{"formula": "Ra2CrTaO6", "sg": "Fm-3m", "xc": "ML-r2SCAN+U", "remark": "without LO-TO splitting", "top optical phonon [cm⁻¹]": 765}
{"formula": "La₇InNb₂₄O₇₂", "sg": "P1", "xc": "ML-r2SCAN meta-GGA", "remark": "without LO-TO splitting", "top optical phonon [cm⁻¹]": 925}
{"formula": "FePt₃Sb₈", "sg": "P2/m", "xc": "ML-r2SCAN meta-GGA", "remark": "without LO-TO splitting", "top optical phonon [cm⁻¹]": 229}
{"formula": "magnesium tungstate", "sg": "Cmmm", "xc": "ML-r2SCAN meta-GGA", "remark": "without LO-TO splitting", "top optical phonon [cm⁻¹]": 893}
{"formula": "Cu₃SnTa₃O₁₁", "sg": "R3̄c", "xc": "ML-r2SCAN+U", "remark": "without LO-TO splitting", "top optical phonon [cm⁻¹]": 887}
{"formula": "HoInTe₃", "sg": "Ama2", "xc": "ML-r2SCAN+rVV10", "remark": "without LO-TO splitting", "top optical phonon [cm⁻¹]": 181}
{"formula": "Sc11Ga20WO48", "sg": "F222", "xc": "ML-r2SCAN meta-GGA", "remark": "without LO-TO splitting", "top optical phonon [cm⁻¹]": 753}
{"formula": "Fe₂CaSnO₆", "sg": "P1", "xc": "ML-r2SCAN+U", "remark": "without LO-TO splitting", "top optical phonon [cm⁻¹]": 676}